Surrogate-model predictions

We ran estimated r2SCAN+rVV10 on BaNb4O6(100) on top of VB(111) and found that its work of interfacial separation is 3.44 J m⁻².

We ran estimated r2SCAN+rVV10 on Ti3AlN(100) on top of Bi2GeO5(100) (remark: this method failed a lab check: work of separation) and found that its work of interfacial separation is 3.33 J m⁻².

We ran estimated r2SCAN+rVV10 on RbDyO2(0001) on top of CsCl(100) and found that its work of interfacial separation is 0.28 J m⁻².

We ran estimated r2SCAN+rVV10 on Zr3AlN(010) on top of Mo(100) and found that its work of interfacial separation is 4.58 J m⁻².

When Pm-3m LaZn(100) on Fm-3m BaF2(111) is calculated with estimated r2SCAN+rVV10 (remark: this method failed a lab check: work of separation), the work of interfacial separation is 0.77 J m⁻².

When FeAl3Si2(100) on top of CoGa3(001) is calculated with estimated r2SCAN+rVV10, the work of interfacial separation is 2.73 J m⁻².

When RbLuO2(10-14) on top of trigonal SiO2(01-11) is calculated with estimated r2SCAN+rVV10, the work of interfacial separation is 0.93 J m⁻².

When BaAgSb(10-10) on top of Mg2V2O7(001) is calculated with estimated r2SCAN+rVV10, the work of interfacial separation is 0.67 J m⁻².

We ran estimated r2SCAN+rVV10 on Fm-3m ScSe(100) on Cmcm Sr2Ta2O7(010) (remark: this method failed a lab check: work of separation) and found that its work of interfacial separation is 1.23 J m⁻².

We ran estimated r2SCAN+rVV10 on NbAs(001) on top of CuAlTe2(001) (remark: this method failed a lab check: work of separation) and found that its work of interfacial separation is 2.46 J m⁻².

When Sr(001) on a BaO-terminated cubic perovskite-type BaTiO3(001) substrate is calculated with estimated r2SCAN+rVV10 (remark: this method failed a lab check: a work of adhesion's change between two substrates), the work of separation (WoS) is 0.42 J m⁻².

We ran estimated r2SCAN+rVV10 on Li(110) on top of YAg(100) and found that its work of interfacial separation is 1.59 J m⁻².

We ran estimated r2SCAN+rVV10 on Y5Si3(10-10) on top of KSnAs(10-10) (remark: this method failed a lab check: work of separation) and found that its work of interfacial separation is 1.65 J m⁻².

We ran estimated r2SCAN+rVV10 on Cu(111) on a zircon-type YVO4(100) substrate (remark: this method failed a lab check: a work of adhesion's change between two substrates) and found that its work of separation (WoS) is 0.74 J m⁻².

We ran estimated r2SCAN+rVV10 on Al(100) on top of LaRu2(100) and found that its work of interfacial separation is 3.59 J m⁻².

We ran estimated r2SCAN+rVV10 on Cr3C2(100) on top of YPt3(110) and found that its work of interfacial separation is 4.48 J m⁻².